Estimates, from a fitted model

For each compound: ML-estimated room-temperature thermal conductivity [W/(cm K)]; ML-estimated heat of formation [eV/atom]; ML-estimated Debye temperature [kelvin]; ML-estimated volume per atom [Å³]; ML-estimated melting point [K]
Y4Sr2Sb5 (P-3m1) = 0.0228 -1.26 245 31.5 2000
K$_{0.25}$Na$_{0.75}$F = 0.065 -2.97 433 14.13 1100
Cd$_{0.98}$Be$_{0.02}$Te = 0.0326 -0.49 160 33.0 1300
tetragonal Cu$_{0.88}$Ag$_{0.1}$In$_{0.95}$Cr$_{0.05}$Te$_{2}$ (I$\bar{4}$2d, No. 122) = 0.0230 -0.31 188 29.8 1000
Fe$_{5}$Lu$_{3}$O$_{12}$ = 0.058 -2.56 487 11.62 1900
In$_{3}$Li$_{3}$S$_{8}$Se$_{2}$Zr$_{2}$ = 0.0131 -1.30 258 22.4 1200
tetragonal dipotassium diselenide (I4/mcm, No. 140) = 0.0112 -1.10 188 35.2 880
BaH$_{4}$N$_{2}$O$_{2}$Se$_{2}$Si$_{2}$ = 0.0139 -1.42 266 15.67 910
FeN$_{3}$Se$_{3}$ = 0.0305 0.39 193 20.7 510
NiPSc$_{3}$ = 0.051 -0.94 406 18.13 1600
Ca$_{5}$Ga$_{2}$Sb$_{6}$ = 0.0138 -0.85 243 28.9 1300
AsHf$_{2}$Ni = 0.110 -0.90 300 17.08 2100
CsAg20I3O21 = 0.0083 -0.31 198 14.86 900
Cd$_{0.8}$Be$_{0.2}$Te = 0.0176 -0.47 175 30.9 1200
CuSbY = 0.0459 -0.77 312 21.8 1700
yttrium zirconate = 0.0221 -3.84 582 13.08 2500
CdSb$_{2}$Sn = 0.0341 -0.05 197 33.9 680
cubic Mg$_{3}$Na$_{4}$ (Pm$\bar{3}$n, No. 223) = 0.443 0.01 249 31.2 520
Ta0.75Hf0.25C0.99 = 0.405 -0.86 583 11.26 4000
Cu1.2SiAg1.8P7 = 0.0182 -0.17 362 18.30 1100
Ba$_{4}$Bi$_{4}$S$_{11}$ = 0.0070 -1.21 215 27.8 1300
ZrNiSe2 = 0.0241 -1.11 261 19.49 1500
LiY$_{0.31}$Lu$_{0.69}$F$_{4}$ = 0.0391 -4.04 374 11.70 1100
EuOS$_{2}$Sb = 0.0161 -1.70 246 20.8 1300
ScSnTe3 = 0.0110 -0.78 173 31.3 1200
Ba$_{3}$Hf$_{2}$S$_{7}$ = 0.0096 -2.14 269 26.3 1800
Ca$_{2.88}$Fe$_{0.09}$Mn$_{0.03}$Sc$_{2}$Si$_{3}$O$_{6}$S$_{6}$ = 0.0267 -2.60 450 16.73 1600
cubic Cs$_{0.99}$Rb$_{0.01}$Br (Pm$\bar{3}$m, No. 221) = 0.0086 -2.11 147 39.9 900
AuCsS$_{2}$ = 0.0081 -0.66 125 29.7 900
Ca$_{0.908}$Ba$_{0.1}$Mg$_{0.984}$Fe$_{0.005}$Mn$_{0.003}$C$_{2}$O$_{6}$ = 0.0468 -2.41 553 10.79 1300
Ga$_{2}$GeSrTe$_{6}$ = 0.0064 -0.64 176 32.0 980